ML-r2SCAN predicts that Cs3Mn5Co6PtN4 (P4mm) has a g(EF) of 0.38 per eV per atom. ML-r2SCAN gives Ca2 Ga2 In1 (P4/mbm, No. 127) a g(EF) of 0.45 per eV per atom. ML-r2SCAN gives Al1 Nb5 Ni2 (I4/mmm, No. 139) a g(EF) of 0.9 per eV per atom. ML-r2SCAN predicts that Rh2AgZn8 (C2/m) has a g(EF) of 0.29 per eV per atom. ML-r2SCAN gives Ca11 Mg1 Sb11 Ti6 (P-6m2, No. 187) a g(EF) of 0.31 per eV per atom. ML-r2SCAN+rVV10 predicts that ordered BaCuAs0.5P0.5 (P-6m2, No. 187) has a g(EF) of 0.10 per eV per atom. ML-r2SCAN predicts that ZrTi4Nb5 (P4/mmm) has a g(EF) of 1.4 per eV per atom. ML-r2SCAN predicts that Hf1 Si1 Zn1 (Pnma, No. 62) has a g(EF) of 0.14 per eV per atom.